Estimates for ideal, clean interfaces

Crystal  Method  Work of separation per unit area [J/m²]
tetragonal TaNi<sub>2</sub>(110) with a cubic Ca(100) overlayer  ML-predicted r2SCAN+rVV10  2.38
tetragonal Hf<sub>2</sub>Ge(101) with a hexagonal Hf(10-10) overlayer  ML-predicted r2SCAN+rVV10  3.53